TiAl3 contact to diamond (110); ML-r2SCAN with HSE06 band edges (remark: this method failed a lab check); n-type SBH: 4.4 eV
Bi3SiS2 (P-6c2), (10-12) surface; ML-r²SCAN; workfunction: 4.2 eV